Estimates for ideal, clean interfaces

Ba(110) on Li3PO4(110) (lithiophosphate structure) by ML-predicted r2SCAN+rVV10 (remark: this method failed a lab check: a work of adhesion's change between two substrates) => ideal work of separation 0.49 J/m^2
TiW(110) [Fd-3m] [bcc (110)] on TiGe2(010) [Fddd] by ML-predicted r2SCAN+rVV10 => ideal work of separation 3.37 J/m^2
PdHg(101) [P4/mmm] on Nb5B6(010) [Cmmm] by ML-predicted r2SCAN+rVV10 => ideal work of separation 3.33 J/m^2
SrMg2As2(0001) [P-3m1] on Ag2GeS3(010) [Cmc21] by ML-predicted r2SCAN+rVV10 => ideal work of separation 0.89 J/m^2